Machine-learning estimates, not calculations

With surrogate r2SCAN+rVV10, we obtain for CoB(001) on PdCu3(110) a work of separation of 3.68 J/m².